{"compound": "6H-SiC(0001) with an ErS overlayer", "method": "ML-DFT (r2SCAN)", "interface energy [J/m²]": 1.60}
{"compound": "amorphous Ni66B23W11 alloy", "method": "ML-DFT (r2SCAN)", "remark": "a learned potential made the glass", "density [g/cm³]": 10.21}
{"compound": "amorphous Ge39Nb30P26Si5 oxide", "method": "ML-DFT (r2SCAN)", "remark": "a learned potential made the glass", "static dielectric constant": 8.6}
{"compound": "TiCu2O4", "space_group": "Pnma", "method": "ML-DFT (r2SCAN)", "electronic permittivity": 6.03}
{"compound": "F-terminated diamond(001) with a HfMo2 overlayer", "method": "ML-DFT (r2SCAN)", "interface energy [J/m²]": -1.52}
{"compound": "F-43m CdTe(110) on R-3c IrF3(10-14), fit 2", "method": "ML-r2SCAN+rVV10 with HSE06 band edges", "valence offset (film less substrate) [eV]": 0.34}
{"compound": "Ru3Co (20-21) surface", "space_group": "P63/mmc", "method": "ML-DFT (r2SCAN)", "work function [eV]": 4.91}
{"compound": "a-TiO2-Ta2O5-Al2O3 (molar ratio 72.6:17.8:9.6)", "method": "ML-r2SCAN+rVV10", "remark": "a learned potential made the glass", "Young's modulus [GPa]": 113}
{"compound": "F-43m BeS(110) on F-43m TiPtSn(110)", "method": "ML-r2SCAN+rVV10", "remark": "this method failed a lab check", "work of separation [J/m²]": 0.97}
{"compound": "a-K2O-In2O3 (molar ratio 79:21)", "method": "ML-r2SCAN with HSE06's shift", "remark": "a learned potential made the glass; this method failed a lab check", "predicted Tauc gap [eV]": 2.75}
{"compound": "Fe5Ir3", "space_group": "C2/c", "system": "neutral Ir vacancy, Ir-rich", "method": "ML-DFT (r2SCAN)", "defect formation energy [eV]": 1.78}
{"compound": "a-SiO2-ZrO2-B2O3 (molar ratio 70.5:24.2:5.3)", "method": "ML-r2SCAN+rVV10", "remark": "a learned potential made the glass", "formation energy [eV/atom]": -3.06}
{"compound": "Ra2Mg2Bi2O", "space_group": "P63/mmc", "method": "ML-r2SCAN+rVV10", "remark": "without LO-TO splitting", "top optical phonon [cm-1]": 522}
{"compound": "KMnGa2(PO4)3·2H2O", "space_group": "C2/c", "method": "ML-r2SCAN+U+rVV10", "mean electron mass [m_e]": 0.48}
{"compound": "LiNa2CaFe2P3O12", "space_group": "C2/c", "method": "ML-r2SCAN+U, with HSE06's ε∞", "static permittivity": 10.6}
{"compound": "amorphous SiO2/HfO2 with an oxide layer of 75% Zr and 25% Ta", "method": "ML-DFT (r2SCAN)", "remark": "a learned potential made the glass; this method failed a lab check; the HfO2 is largely crystalline", "threshold shift [V]": -0.100}
{"compound": "Mn7Th14C19Se14N15", "space_group": "C2/c", "method": "ML-r2SCAN+rVV10 and HSE06", "static permittivity": 16.2}
{"compound": "Mg3LaN3", "space_group": "P-6m2", "method": "ML-DFT (r2SCAN)", "energy of formation [eV/atom]": -0.94}
{"compound": "ZnHfNa2TeO6", "space_group": "P1", "system": "neutral missing oxygen atom (v_O), O-rich", "method": "ML-DFT (r2SCAN)", "defect formation energy [eV]": 3.55}
{"compound": "Mn2MoO10W2", "space_group": "P21/c", "system": "antisite molybdenum on the tungsten sublattice (Mo_W)", "method": "ML-DD-RSH-CAM", "remark": "further charges may be stable", "transition level above valence band (0/-1) [eV]": 1.90}
{"compound": "In4Te3Se4", "space_group": "R3m", "system": "Te on In's site, in the growth that favours it most", "method": "ML-r2SCAN+rVV10 with HSE06 band edges", "remark": "further charges may be stable", "formation energy with Fermi level in mid gap [eV]": 0.91}
{"compound": "Pt2Si(101) (I4/mmm) on Ta2O5(001) (C2/c)", "method": "ML-r2SCAN+rVV10 with HSE06 band edges", "remark": "this method failed a lab check", "electron barrier [eV]": 0.74}
{"compound": "Ge3SiO8", "space_group": "P3221", "system": "Ge–Si exchange defect, charge: 0", "method": "ML-DFT (r2SCAN)", "energy to exchange two nearby atoms [eV]": -0.02}
{"compound": "Zn9Cu2Zr3", "space_group": "Immm", "method": "ML-DFT-PBEsol", "phonon-limited resistivity at 300 K [μΩ cm]": 42.2}